Output of a DFT surrogate for materials that may not exist

- CaSn$_{4}$ZnGa$_{2}$ (R$\bar{3}$m, no. 166): ML-r²SCAN opaque-surface solar absorptance α$_{sol}$ 27.7 %
- Nd5AgCdBi (Fmmm): ML-r²SCAN ε$_{2}$ at 1.25 eV excluding the intraband (Drude) term 27.9
- SnAu$_{2}$SiSe$_{4}$ (I222, no. 23): ML-HSE06 refr. index 2.84
- Ti$_{4}$ScN$_{5}$ (Immm, no. 71): ML-r²SCAN lowest bare plasma energy over all polarisations 5.72 eV
- Sc$_{5}$Co$_{2}$Rh (I4/mcm, no. 140): ML-r²SCAN bulk modulus 84 GPa
- UNa4Te5 (I4/m, No. 87): ML-r²SCAN+rVV10 hole eff. mass (c direction) 1.83 m₀
- YFe$_{2}$Bi$_{2}$Sb$_{6}$Se$_{6}$ (R3, no. 146): ML-r²SCAN atomisation energy per atom including spin-orbit effects 3.13 eV atom⁻¹
- Cr$_{2}$PdAl$_{3}$ (P6$_{3}$/mmc, no. 194): ML-r²SCAN real part of the relative permittivity at 633 nm 4.7